We used a machine-learned model to estimate what the named method would give for every value below; these are not calculations or measurements. Some random noise has been added.

Using ML-HSE06, we find that the pairing energy (isolated neutral defects minus neutral pair, positive if bound) for the nearest-neighbour pair of an interstitial B atom and the Hf_i defect in zinc-blende GaP is 1.8 eV.
Property: neutral-pair binding energy; system: Br occupying one P site next to one Si atom in place of a host P atom in GaP (F-43m); ML-HSE06 value: 2.44 eV.
Q: What is the ML-HSE06 neutral binding energy (referenced to the two isolated neutral defects, positive if pairing is favoured) for a pair of adjacent defects in La2O3 comprising Ag at a site normally held by La and one N atom in place of a host O atom? A: 0.5 eV.
For the defect-pair binding energy (all species neutral, positive for attraction) for substitutional Pt on the Si site and the B-on-Si substitution on neighbouring sites in SiO2, the ML-HSE06 value is 2.5 eV.
For the neutral binding energy (referenced to the two isolated neutral defects, positive if pairing is favoured) of Fe at a site normally held by Hf next to substitutional Zn on the Zr site in HfZrO4 (Pc), ML-HSE06 yields about 0.6 eV.
With exchange and correlation described by ML-HSE06, the association energy (energy released on pairing, with all species neutral) for interstitial Cu directly beside substitutional In on the Mo site in bulk 2H-MoS2 is 1.3 eV.
The ML-HSE06 functional places the pair binding strength (energy by which the neutral pair lies below its separate neutral constituents) for the nearest-neighbour configuration of C occupying one Se site and the Ni_i defect in WSe2 (P63/mmc) at 1.9 eV.
Result for a vacancy left by a missing O atom adjacent to the Pt interstitial in SnO, ML-HSE06 level, binding energy (energy released when two neutral defects form a neutral pair): about 1.79 eV.
Question: For ZnTe containing one Sb atom in place of a host Te atom and the Te vacancy as nearest neighbours, what is the complex binding energy (sum of the two neutral formation energies minus that of the neutral pair) in ML-HSE06? Answer: 2.1 eV.
The short answer is that the ML-HSE06 pairing energy (isolated neutral defects minus neutral pair, positive if bound) for GaN (P63mc) containing a vacancy on the Ga sublattice and Ni substituting for Ga as nearest neighbours is about 0.6 eV.
The entry for the first-neighbour pair formed by the C interstitial and one Mo atom in an interstitial position in polar orthorhombic HfO2 records the ML-HSE06 pair binding energy (neutral charge states, negative if unbound) as 2.8 eV.
When Co at an interstitial site and an extra Sc atom between lattice sites side by side in monoclinic HfO2 is treated with ML-HSE06, the binding energy (neutral pair relative to its separate neutral parts, positive if bound) is -0.18 eV.
For the pairwise binding energy for the 1NN complex of a single Al atom replacing Zn with In occupying one Zn site in zinc-blende ZnS (remark: all defects neutral), the ML-HSE06 value is 0.5 eV.
Within ML-HSE06, the pair stabilization energy (energy saved by combining two neutral defects into a neutral complex) for an interstitial Ni atom and F on the C sublattice side by side in 3C-SiC comes to 2.89 eV.
The ML-HSE06 data give the binding energy (neutral pair relative to its separate neutral parts, positive if bound) for the first-neighbour pair formed by a single Au interstitial and the V_O defect in hafnon, HfSiO4 as 6.5 eV.
If ML-HSE06 is used for Ga substituting for In paired with Si substituting for O at nearest-neighbour distance in bixbyite In2O3 (remark: all defects neutral), the resulting pairwise binding energy is 0.5 eV.
